- Na2ZnBr4 [Pnma]: ML-r²SCAN predicted E_g 4.45 eV
- a-ZrO2/Pb3Pt interface: ML-r²SCAN (remark: a learned potential made the glass; this method failed a lab check) effective work function (EWF) 4.13 eV
- Si3N4(10-10) (P31c) on a Mg3P2(110) (Ia-3) substrate: ML-r2SCAN+rVV10 (remark: this method failed a lab check) work of separation (WoS) 2.32 J/m2
- Hf3Tl3Co3S11 [Cm], Mg on Hf's site, in the growth that favours it most: ML-r2SCAN+rVV10 with HSE06 band edges (remark: further charges may be stable) defect formation enthalpy with the Fermi energy at midgap 0.82 eV
- amorphous Al0.7Nb0.21Ti0.09O1.755: ML-r2SCAN with HSE06's shift (remark: a learned potential made the glass; this method failed a lab check) predicted Tauc optical gap 4.33 eV
- Ra7Bi4O15 [P-1]: ML-r²SCAN predicted E_g 0.47 eV
- Y5Tl6SiAgSe13 [P1]: ML-r2SCAN+rVV10 effective mass (holes) 0.74 mₑ
- Pd(111) on top of NaTaO3(010) (orthorhombic perovskite type): ML-r2SCAN+rVV10 with HSE06 band edges barrier height Φ_Bn 1.05 eV
- Sn2Nb2O9 [P-3m1]: ML-r²SCAN modulus of rigidity 52 GPa
- Te4S2O13 [Pm]: ML-HSE predicted E_g 4.50 eV
- amorphous Al55As28Y17 oxynitride with 29% N: ML-r²SCAN (remark: a learned potential made the glass) predicted energy gap including band tails 3.01 eV
- CsLiYb2B2O6 [P21]: ML-HSE06, on the structure from B3LYP high-frequency dielectric constant (HSE06) 3.15
- Fe5Co4Ni7Pd7Pt14 [Pmm2]: ML-r²SCAN compression modulus 218 GPa
- Ba4Sb6O19 [I23], H at an interstitial site: ML-r2SCAN with HSE06 band edges (remark: further charges may be stable) (1+/0) donor level above the valence band 2.67 eV
- CdGa2SnP4 [I-4]: ML-r2SCAN+rVV10 ΔH_f -0.30 eV atom⁻¹
- Sc2Ag3Al2 [Cmmm]: ML-r²SCAN ħω_p 3.98 eV
- K2BeHgP2 [Imm2]: ML-r²SCAN mean κ_lat at 300 K with no phonon–isotope scattering (r2SCAN phonon BTE) 1.53 W/(m·K)
- Mg16MnAl12(110) surface [Cm]: ML-RPBE ΔE_ads(HCOO) at the RPBE level -2.53 eV
- MgCa2BiN3 [Imm2]: ML-r²SCAN predicted E_g 0.07 eV
- Ca3Bi [P63/mmc], (10-10) surface: an ML model of the study of adsorption in HSE06+D4 (starting from r2SCAN's structures) N adsorption energy (HSE06+D4) -1.55 eV
- SrCrThN4 [P-3c1]: ML-HSE electronic part of the relative permittivity (ε_el) 6.55
- amorphous As19Ge49Se32: ML-r2SCAN+rVV10 (remark: a learned potential made the glass) volumetric mass density 4.88 g cm⁻³
- LaNiPN(102) surface [P4/nmm]: ML-r²SCAN E_vac − E_F 3.02 eV
- crystalline Zr3WN4 on amorphous Al2O3: ML-r²SCAN (remark: a learned potential made the glass; this method failed a lab check) effective work function (EWF) 4.51 eV
- Ba3Sb2(01-11) surface [P-3m1]: ML-r2SCAN+rVV10 E_vac − E_VBM 3.04 eV
- amorphous Sn0.55W0.2Si0.16Zn0.09O2.11: ML-r²SCAN (remark: a learned potential made the glass) zero-frequency dielectric constant 11.9
- Er3Si5 on GaN(10-10): ML-r2SCAN with HSE06 band edges (remark: this method failed a lab check; 4f levels left out) barrier height Φ_Bn 0.66 eV
- VO2F [P4/n]: ML-r2SCAN+rVV10 effective mass (holes) 3.7 mₑ
- Ga2O3(010) surface [Cmcm]: ML-r²SCAN E_vac − E_VBM 7.48 eV
- MgZn6Ga [Pmm2]: ML-r²SCAN compression modulus 74 GPa
- BaLuGe4N7 [P6_3mc]: ML-r2SCANh predicted E_g 3.09 eV
- KBiP2S6 [R3]: ML-r²SCAN average electron effective mass 1.73 mₑ